Surrogate-model predictions

Compound  Method  Remark  Result
F-43m CdTe(111)A on R-3m Sr3P2O8(0001)  surrogate r²SCAN+rVV10  -  work of interfacial separation 0.45 J m-2
rhombohedral SrCN2(11-20) with an orthorhombic Cu3Ge(100) overlayer  surrogate r²SCAN+rVV10  this method failed a lab check: work of separation  work of interfacial separation 0.77 J m-2
cubic BaS(100) with a rutile CoF2(101) overlayer  surrogate r²SCAN+rVV10  -  work of interfacial separation 0.83 J m-2
cubic GaN(100) with a fcc Ag(100) overlayer  surrogate r²SCAN+rVV10  this method failed a lab check: work of separation  work of interfacial separation 2.18 J m-2
cubic RbGeI3(110) with a CsCl-type LiTl(110) overlayer  surrogate r²SCAN+rVV10  this method failed a lab check: work of separation  work of interfacial separation 0.42 J m-2
cubic AcH2(111) with a tetragonal ZrSiS(001) overlayer  surrogate r²SCAN+rVV10  -  work of interfacial separation 1.34 J m-2
orthorhombic InS(010) with an orthorhombic YGe(001) overlayer  surrogate r²SCAN+rVV10  this method failed a lab check: work of separation  work of interfacial separation 1.54 J m-2
fcc Al(100) with a β-Ta2N(10-10) overlayer  surrogate r²SCAN+rVV10  -  work of interfacial separation 3.05 J m-2
L12 NbIr3(110) with a cubic ScSe(100) overlayer  surrogate r²SCAN+rVV10  -  work of interfacial separation 3.43 J m-2
cubic Fe3O4(111) with an orthorhombic BaAg2(011) overlayer  surrogate r²SCAN+rVV10  -  work of interfacial separation 1.48 J m-2
ZrO2(001) (baddeleyite structure) with an Al(111) overlayer  surrogate r²SCAN+rVV10  this method failed a lab check: a work of adhesion's change between two substrates  work of separation (WoS) 1.28 J m-2
tetragonal Hf5Te4(110) with a tetragonal V3B2(100) overlayer  surrogate r²SCAN+rVV10  -  work of interfacial separation 2.44 J m-2
orthorhombic BaGeO3(001) with a tetragonal TaAs(001) overlayer  surrogate r²SCAN+rVV10  this method failed a lab check: work of separation  work of interfacial separation 1.13 J m-2
La2SiO5(100) (X1 oxyorthosilicate structure) with a Sn(100) overlayer  surrogate r²SCAN+rVV10  this method failed a lab check: a work of adhesion's change between two substrates  work of separation (WoS) 0.67 J m-2
tetragonal HfH2(112) with a fcc Ag(100) overlayer  surrogate r²SCAN+rVV10  -  work of interfacial separation 1.92 J m-2
cubic Cs2PtCl6(110) with a hexagonal Ti(10-11) overlayer  surrogate r²SCAN+rVV10  this method failed a lab check: work of separation  work of interfacial separation 2.26 J m-2
rhombohedral Zr3O(10-11) with a monoclinic Pd7Se2(001) overlayer  surrogate r²SCAN+rVV10  -  work of interfacial separation 4.29 J m-2
Co(0001) on OsO2(110) (rutile structure)  surrogate r²SCAN+rVV10  this method has passed no lab check, and failed one on pairs that react  work of separation (WoS) 2.56 J m-2
Pbcn W2C(101) on C2/m NbAs2(001)  surrogate r²SCAN+rVV10  -  work of interfacial separation 3.96 J m-2
hexagonal BaAg5(11-21) with a bcc Ta(110) overlayer  surrogate r²SCAN+rVV10  -  work of interfacial separation 2.55 J m-2
P-3m1 La2O2Se(0001) on P-3m1 TiS2(0001)  surrogate r²SCAN+rVV10  -  work of interfacial separation 0.52 J m-2
Fm-3m TbAs(100) on Fm-3m LaTe(100)  surrogate r²SCAN+rVV10  -  work of interfacial separation 1.04 J m-2
CsCl-type TlCl(110) with a hexagonal NbAu2(10-10) overlayer  surrogate r²SCAN+rVV10  this method failed a lab check: work of separation  work of interfacial separation 1.37 J m-2
cubic TiW(111) [bcc (111)] with a hexagonal LaGa2(0001) overlayer  surrogate r²SCAN+rVV10  -  work of interfacial separation 3.61 J m-2
P6222 CrSi2(10-10) on F-43m BP(110)  surrogate r²SCAN+rVV10  -  work of interfacial separation 2.9 J m-2
cubic YbHg(110) with a WC-type MoP(10-11) overlayer  surrogate r²SCAN+rVV10  -  work of interfacial separation 2.69 J m-2
hexagonal Zr(10-10) with a L12 VRh3(100) overlayer  surrogate r²SCAN+rVV10  -  work of interfacial separation 4.99 J m-2
Fd-3m Si(111) on P63mc ZnS(0001)A  surrogate r²SCAN+rVV10  -  work of interfacial separation 1.53 J m-2
orthorhombic Sr2Si(001) with a tetragonal AgGaS2(110) overlayer  surrogate r²SCAN+rVV10  -  work of interfacial separation 1.42 J m-2
tetragonal NbAs(101) with a L12 Ni3Si(110) overlayer  surrogate r²SCAN+rVV10  -  work of interfacial separation 3.62 J m-2
Fm-3m Pd(111) on Im-3m Fe(100)  surrogate r²SCAN+rVV10  -  work of interfacial separation 4.05 J m-2
P6222 NbSi2(10-10) on Fd-3m ZrMo2(111)  surrogate r²SCAN+rVV10  -  work of interfacial separation 4.77 J m-2